# A fitted model's guesses for real and hypothetical materials

ML-r²SCAN+rVV10 run on BaGa₂As₂ (R-3m, No. 166) finished: ΔH_f = -0.8 eV per atom
ML-r²SCAN run on RaCaSiO4 (Pnma) finished: ΔH_f = -3.2 eV per atom
ML-r²SCAN run on SrTm₂O₄ (Cmcm, No. 63) finished: ΔH_f = -3.7 eV per atom
ML-GGA-PBEsol run on Al3B28 (P1) finished: ΔH_f = 0.0 eV per atom